| formula | space group | functional | result |
|---|---|---|---|
| tetragonal TiNiIrZn | I-4m2, #119 | ML-r²SCAN | intraband plasma frequency 4.67 eV |
| tetragonal Pd$_5$AlTe | P4/mmm, #123 | ML-r²SCAN | intraband plasma frequency 3.60 eV |
| tetragonal SrNi$_4$Co$_2$ | P4$_2$/mnm, #136 | ML-r²SCAN | intraband plasma frequency 3.87 eV |
| PdV3Ru6 | P21/m | ML-r²SCAN | intraband plasma frequency 2.94 eV |
| LaAg6Pt5 | R-3m | ML-r²SCAN | intraband plasma frequency 4.15 eV |
| monoclinic Zr$_2$Ti$_4$C$_3$Sb$_3$ | C2/c, #15 | ML-r2SCAN, from the Fermi surface | direction-averaged plasma frequency 3.46 eV |
| hexagonal K$_6$Nb$_6$Te$_9$Ir$_{10}$Au$_9$ | P-6, #174 | ML-r²SCAN | intraband plasma frequency 1.83 eV |
| tetragonal Ca$_4$LaY$_4$Co$_4$Bi | P4/nmm, #129 | ML-r²SCAN | intraband plasma frequency 1.96 eV |
| Y2MnPd4Ga3 | P-4m2 | ML-r²SCAN | intraband plasma frequency 3.28 eV |
| VAu3K2 | P4/mmm | ML-r²SCAN | intraband plasma frequency 2.88 eV |
| hexagonal Ni$_5$Pd$_9$Pt$_{14}$ | P-6m2, #187 | ML-r²SCAN | intraband plasma frequency 4.93 eV |
| tetragonal Sr$_2$Ga$_3$CuP$_4$ | P-4m2, #115 | ML-r²SCAN | intraband plasma frequency 3.67 eV |